A fitted model's guesses for materials that may not exist (not first-principles results).

| Crystal | Symmetry | Theory | Remark | Result |
|---|---|---|---|---|
| CeKCsF₆ | P-31c, no. 163 | ML-r2SCAN | - | hole mass 25 m_0 |
| amorphous SiSe (atomic ratio Si:Se = 50:50) | - | ML-r²SCAN+D3 | a learned potential made the glass | energy of formation -0.3 eV/atom |